Estimates from a network trained on simulations:

Calculations on trigonal Ag2 Bi7 Ge2 Pt4 Sr1 (P3̄m1, #164) with ML-r2SCAN+rVV10 yield an interband ε2 (1.5 eV) of 31.5.